Estimated by a model fitted to DFT

Formula & Space group & Case & Method & Remark & Result \\
\hline
GaAs & - & Ga–Re defect pair (Ga$_{As}$–Re$_{Ga}$) & surrogate hybrid DFT (HSE06) & - & binding energy (positive if they attract) (Ga_As(-2) + Re_Ga(0) → Ga_As–Re_Ga(-2)) 0.77 eV \\
zinc-blende ZnS & F-43m & Ti on Zn's site next to a vacancy of Zn & ML-hybrid DFT (HSE06) & shallow levels aren't counted & transition level above valence band (0/-1) 2.22 eV \\
α-quartz SiO$_{2}$ & - & Al–N defect pair (Al$_{Si}$–N$_{O}$) & estimated hybrid DFT (HSE06) & shallow levels aren't counted & transition level above valence band (+3/+2) 0.53 eV \\
hexagonal BN & - & B–Re defect pair (B$_{N}$–Re$_{B}$) & surrogate hybrid DFT (HSE06) & shallow levels aren't counted & transition level below conduction band (-1/-2) 0.25 eV \\
3C-SiC & - & V$_{Si}$-mediated Ta$_{Si}$ diffusion, singly negative & surrogate DFT (r2SCAN) & - & migration barrier 4.32 eV \\
monoclinic InGaZnO$_{4}$ & P2/m, No. 10 & Al–Mg defect pair (Al$_{Zn}$–Mg$_{Ga}$), ordered alloy & ML-hybrid DFT (HSE06) & - & binding energy (positive if they attract) (Al_Zn(+1) + Mg_Ga(0) → Al_Zn–Mg_Ga(+1)) 0.07 eV \\
AlN & - & Ca–Se defect pair (Ca$_{Al}$–Se$_{N}$) & ML-hybrid DFT (HSE06) & shallow levels aren't counted & transition level above valence band (+4/+2) 0.35 eV \\
orthorhombic HfO$_{2}$ & Pca2$_{1}$, No. 29 & Si–F defect pair (Si$_{Hf}$–F$_{i}$) & surrogate hybrid DFT (HSE06) & shallow levels aren't counted & transition level above valence band (+2/+1) 0.5 eV \\
ordered zinc-blende In$_{0.5}$Ga$_{0.5}$As & - & V$_{As}$-mediated Se$_{As}$ diffusion, net charge 0 & surrogate DFT (r2SCAN) & - & migration barrier 2.51 eV \\
GaP & - & V$_{Ga}$-mediated Cd$_{Ga}$ diffusion, net charge -4 & ML-estimated DFT (r2SCAN) & - & migration barrier 2.02 eV \\
bixbyite Y$_{2}$O$_{3}$ & - & Zn–Na defect pair (Zn$_{Y}$–Na$_{i}$) & surrogate hybrid DFT (HSE06) & - & binding energy (positive if they attract) (Zn_Y(-1) + Na_i(+1) → Zn_Y–Na_i(0)) 0.92 eV \\
diamond-cubic C & - & diffusion of interstitial O, net charge 0 & estimated DFT (r2SCAN) & - & migration barrier 3.34 eV \\
rhombohedral LaAlO$_{3}$ & - & Ta–N defect pair (Ta$_{Al}$–N$_{i}$) & ML-estimated hybrid DFT (HSE06) & shallow levels aren't counted & transition level above valence band (+2/+1) 2.02 eV \\
wurtzite GaN & P63mc & Cd on Ga's site next to Y on Ga's site & ML-estimated hybrid DFT (HSE06) & shallow levels aren't counted & transition level above valence band (+1/0) 0.01 eV \\
monoclinic ZrO$_{2}$ & - & C–In defect pair (C$_{Zr}$–In$_{Zr}$) & ML-predicted hybrid DFT (HSE06) & shallow levels aren't counted & transition level above valence band (+3/+2) 0.24 eV \\
2H-WSe2 & P63/mmc & Be on W's site next to interstitial H & surrogate hybrid DFT (HSE06) & - & binding energy (positive if they attract) (Fermi level at the valence band's top) 0.63 eV \\
tetragonal ZrSiO$_{4}$ & I4$_{1}$/amd, No. 141 & Ag–Mg defect pair (Ag$_{Zr}$–Mg$_{Zr}$) & surrogate hybrid DFT (HSE06) & shallow levels aren't counted & transition level below conduction band (-2/-3) 4.91 eV \\
zircon-type HfSiO$_{4}$ & - & F–Y defect pair (F$_{O}$–Y$_{Si}$) & ML-estimated hybrid DFT (HSE06) & shallow levels aren't counted & transition level above valence band (+1/0) 0.78 eV \\
TaN & P-6m2 & vanadium migration by the vacancy mechanism, WC-type, on N's site, paired with a vacancy of N & ML-estimated DFT (r2SCAN) & - & migration barrier 4.82 eV \\
InP & - & N–Cl defect pair (N$_{P}$–Cl$_{i}$) & ML-estimated hybrid DFT (HSE06) & - & binding energy (positive if they attract) (N_P(0) + Cl_i(+1) → N_P–Cl_i(+1)) 0.73 eV \\
monoclinic ordered Hf$_{0.5}$Zr$_{0.5}$O$_{2}$ & Pc, No. 7 & B–C defect pair (B$_{Hf}$–C$_{i}$), ordered alloy & ML-hybrid DFT (HSE06) & shallow levels aren't counted & transition level above valence band (+1/0) 3.65 eV \\
Ge & - & Bi–Te defect pair (Bi$_{Ge}$–Te$_{Ge}$) & ML-estimated hybrid DFT (HSE06) & - & binding energy (positive if they attract) (Bi_Ge(+1) + Te_Ge(+2) + 2 e⁻ → Bi_Ge–Te_Ge(+1)) 0.33 eV \\
Si & - & N–Si defect pair (N$_{Si}$–Si$_{i}$) & estimated hybrid DFT (HSE06) & - & binding energy (positive if they attract) (between neutral defects) 3.06 eV \\
β-Si$_{3}$N$_{4}$ & - & Hf–S defect pair (Hf$_{Si}$–S$_{N}$) & ML-hybrid DFT (HSE06) & - & binding energy (positive if they attract) (Fermi level at the conduction band's bottom) -0.03 eV \\
A-La$_{2}$O$_{3}$ & - & Ga–O defect pair (Ga$_{La}$–O$_{i}$) & surrogate hybrid DFT (HSE06) & - & binding energy (positive if they attract) (Ga_La(0) + O_i(-2) → Ga_La–O_i(-2)) 0.61 eV \\
rutile SnO$_{2}$ & P4$_{2}$/mnm, No. 136 & As–Na defect pair (As$_{Sn}$–Na$_{i}$) & ML-estimated hybrid DFT (HSE06) & - & binding energy (positive if they attract) (As_Sn(+1) + Na_i(+1) → As_Sn–Na_i(+2)) -0.17 eV \\
bixbyite In$_{2}$O$_{3}$ & Ia-3, No. 206 & Ge–S defect pair (Ge$_{In}$–S$_{O}$) & surrogate hybrid DFT (HSE06) & shallow levels aren't counted & transition level above valence band (+7/+5) 0.41 eV \\
θ-Al$_{2}$O$_{3}$ & - & diffusion of interstitial C, net charge +4 & ML-DFT (r2SCAN) & - & migration barrier 1.57 eV \\
ZnO & - & diffusion of interstitial N, triply positive & ML-estimated DFT (r2SCAN) & - & migration barrier 1.42 eV \\
bulk 2H-MoS$_{2}$ & - & diffusion of interstitial Ga, triply positive & ML-predicted DFT (r2SCAN) & - & migration barrier 1.14 eV \\
GaSb & - & Re–N defect pair (Re$_{Ga}$–N$_{i}$) & estimated hybrid DFT (HSE06) & - & binding energy (positive if they attract) (Re_Ga(+2) + N_i(-1) → Re_Ga–N_i(+1)) 0.93 eV \\
cubic Sc2O3 & Ia-3 & Hf on Sc's site next to interstitial Sc & ML-estimated hybrid DFT (HSE06) & shallow levels aren't counted & transition level below conduction band (+2/+1) 1.07 eV \\